| formula | space group | method | result |
|---|---|---|---|
| platinum bismuth arsenide Pt2BiAs | Pmmn, no. 59 | ML-r2SCAN | imaginary part of the interband dielectric function at 1.5 eV 30 |
| Rb2La2PaZnSe8 | C2/m, no. 12 | ML-r²SCAN+rVV10 | predicted direct band gap 0.6 eV |